Rough figures, taken from calculations and perturbed at random.

Based on approximate HSE06 hybrid DFT, the metastable transition level ε(3+/4+) measured down from the CBM for C on O's site next to N on O's site in bixbyite In2O3 (Ia-3) is estimated at 1.06 eV.
As for Ge on Zr's site next to interstitial O in monoclinic ZrO2 (P21/c), the metastable transition level ε(4−/3−) measured down from the CBM with approximate HSE06 hybrid DFT comes out at 1.7 eV.
According to approximate HSE06 hybrid DFT, the metastable transition level ε(2−/−) measured down from the CBM for a Sc atom occupying a Hf lattice site complexed with a Sc atom occupying a Hf lattice site in monoclinic HZO (#7, compositionally ordered alloy) equals 5.25 eV.
What does approximate HSE06 hybrid DFT give for the metastable transition level ε(2−/−) measured down from the CBM of a Ga atom occupying an Al lattice site complexed with a Ti atom occupying an Al lattice site in α-aluminum oxide (#167)? about 0.30 eV.
If you need the metastable transition level ε(2−/−) measured down from the CBM for Al on Hf's site next to Y on Hf's site in monoclinic HfO2 (P21/c), approximate HSE06 hybrid DFT gives about 4.58 eV.
We report the approximate HSE06 hybrid DFT metastable transition level ε(−/0) measured down from the CBM for an Al atom occupying a Zn lattice site complexed with a Ga monovacancy in monoclinic IGZO (#10, compositionally ordered alloy) (remark: Al_Zn–v_Ga can rearrange into a lower defect) as about 1.53 eV.
Approximate HSE06 hybrid DFT puts the metastable transition level ε(2−/−) measured down from the CBM for a C atom occupying an O lattice site complexed with a Mg atom occupying a Hf lattice site in monoclinic hafnia (#14) at about 1.89 eV.
The approximate HSE06 hybrid DFT functional places the metastable transition level ε(3+/4+) measured down from the CBM for a B atom occupying an Al lattice site complexed with a C atom occupying a N lattice site in aluminum nitride (remark: B_Al–C_N(+3) has rearranged away from the named sites) at 4.94 eV.
In approximate HSE06 hybrid DFT, the metastable transition level ε(+/2+) measured down from the CBM associated with an Al atom occupying a Zr lattice site complexed with a N atom occupying an O lattice site in monoclinic zirconium dioxide is about 2.28 eV.
Based on approximate HSE06 hybrid DFT, the metastable transition level ε(3−/2−) measured down from the CBM for a La atom occupying a Hf lattice site complexed with an O monovacancy in orthorhombic hafnia (#29) is estimated at about 0.58 eV.
